# Output of a DFT surrogate for known or invented materials

Calculations on a neutral missing P atom (VP) in Ni3P11 (Cm) (P-rich) with ML-r²SCAN yield a defect formation enthalpy ΔHf of 1.11 eV.
With ML-r2SCAN+rVV10, we obtain for the (111) surface of Rb2HgTeS (P21/m) an ionization potential of 4.09 eV.
With ML-r2SCAN+rVV10 with HSE06 band edges, we obtain for the Pt3Sn(111)/GeSe monolayer junction (remark: this method failed a lab check) an n-SBH of 1.09 eV.
Calculations on Ag5YO4 (P21/c) with ML-r²SCAN yield a high-frequency dielectric constant ε∞ (r2SCAN) of 6.56.